## Cs2CuV2O4(AsO4)2 (space group P21/c)
ML-r²SCAN results
valence-band hole effective mass: 22 mₑ

## CrIn2 (space group Fm-3m)
ML-DFT-LDA results
shear modulus: 26 GPa

## Cu3WSe5 (space group P-421m)
ML-r2SCAN+rVV10 results
formation energy: -0.3 eV atom⁻¹

## V3As2O9 (space group P4bm)
ML-HSE results
estimated energy gap: 3.7 eV

## amorphous S75Ag25 oxide
ML-r2SCAN+rVV10 results
remark: a learned potential made the glass
formation energy E_f: -1.6 eV atom⁻¹

## film of γ′-Cu3Al(100) on monoclinic ZrS3(001)
ML-r2SCAN+rVV10 results
remark: this method failed a lab check
interfacial work of separation: 1.0 J/m²

## NbGeAs (space group C2/m), (10-1) slab
ML-GGA-PBEsol results
workfunction: 4.8 eV

## Hf5TiZn4 (space group P4/mmm)
ML-r²SCAN results
estimated energy gap: 0.0 eV

## Ra5Ta4O15 (space group P-3m1)
ML-r²SCAN results
formation energy: -3.3 eV atom⁻¹

## ScPtCu (space group Imma), neutral Sc vacancy, Sc-rich
ML-GGA-PBEsol results
formation energy: 2.6 eV

## amorphous Hf90Y10 oxynitride with 50% N
ML-r²SCAN results
remark: a learned potential made the glass
low-frequency dielectric constant: 25

## Tm2Te2Se (space group R-3m), (0001) slab
ML-r²SCAN results
E_surf: 0.0 J/m²

## glassy (Ta2O5)0.59(Na2O)0.25(Al2O3)0.16
ML-r2SCAN+rVV10 results
remark: a learned potential made the glass
material density: 6.3 g/cm³

## Ca2MgAs2 (space group Cmc21), Al_Mg defect
ML-r2SCAN+rVV10 with HSE06 band edges results
remark: further charges may be stable
(+/0) charge transition level above the VBM: 1.9 eV

## Ag2Al2SeS3 (space group C2), V_Se^{×} defect, Se-rich
ML-r²SCAN results
formation energy: 3.1 eV

## C12H16BrNO3 (space group P1)
ML-r2SCAN+rVV10 results
valence-band hole effective mass: 10 mₑ

## film of hexagonal MoC(10-10) on tetragonal MoO2(101)
ML-r2SCAN+rVV10 results
remark: this method failed a lab check
interfacial work of separation: 3.3 J/m²

## glassy (PbO)0.684(Ga2O3)0.316
ML-r2SCAN+rVV10 results
remark: a learned potential made the glass
formation energy E_f: -1.6 eV atom⁻¹

## AGS (space group I-42d), (110) slab
ML-RPBE results
E_ads(N) from RPBE: 2.3 eV

## LaCdAsSe (space group Pmmn)
ML-DD-r2SCANH with spin-orbit coupling results
estimated energy gap: 1.0 eV

## glassy Zr0.7Si0.3O1.33N0.44
ML-r²SCAN results
remark: a learned potential made the glass
low-frequency dielectric constant: 19

## TaCo2ReB4Rh (space group P-3m1), (01-11) slab
ML-RPBE results
E_ads(C) from RPBE: 1.8 eV

## Na5Li3Br8 (space group R-3m)
ML-HSE results
estimated energy gap: 5.7 eV

## Y5HfAlN5 (space group P3m1)
ML-GGA-PBEsol results
shear modulus: 97 GPa

## LiCuO (space group I4/mmm), Br_O defect
ML-HSE results
remark: further charges may be stable
(0/−) charge transition level above the VBM: 1.8 eV

## Se dissolved in Co (hcp) at 750 K
ML-r²SCAN results
grain boundary segregation free energy: -0.7 eV

## Ti2Si (space group P-31m), (11-21) surface
an ML model of the study of adsorption in HSE06+D4 (starting from r2SCAN's structures) results
H* adsorption energy ΔE_ads (hybrid DFT, HSE06+D4): -1.5 eV

## tetragonal AgInS2(101) on trigonal Te(10-10)
ML-r2SCAN+rVV10 with HSE06 band edges results
VBO (film − the substrate): -0.9 eV

## ScCuAl2 (space group Cmcm)
ML-r²SCAN results
formation energy: -0.5 eV atom⁻¹

## In0.8125Ga0.1875P/GaAs0.625Sb0.375 interface, pseudomorphic on InP(110)
ML-HSE06+SOC results
remark: this method failed a lab check
CBO (second layer − the first layer): 0.0 eV

## amorphous As2O5/ML MoS2 gate stack
ML-r2SCAN with hybrid band edges results
remark: a learned potential made the glass; this method failed a lab check
electron injection barrier: 0.4 eV

## glassy Si55H19N18B8 (mass density 1.971 g cm⁻³)
ML-r²SCAN results
remark: a learned potential made the glass
low-frequency dielectric constant: 11